YZn(100)/rhombohedral Ga₂O₃(101̄1) interface; ML-r2SCAN+rVV10 (remark: this method failed a lab check); work of interfacial separation 3.6 J m-2
Ti₂Mg₂Ga (R3̄m, No. 166); ML-r2SCAN, quasi-harmonic to first order; direction-averaged linear expansion coefficient αL(300 K) computed with the r2SCAN functional 13 ppm/°C
amorphous Si58K24Na18 oxide; ML-r2SCAN with HSE06's shift (remark: a learned potential made the glass; this method failed a lab check); estimated Tauc band gap 5.6 eV
CeBe₁₁Pt₂N₄ (I4/mmm, No. 139); ML-PBEsol; estimated VBM–CBM gap 0.0 eV